{"formula": "NaBa3O", "sg": "P4/mmm, #123", "xc": "ML-HSE06", "predicted energy gap [eV]": 0.00}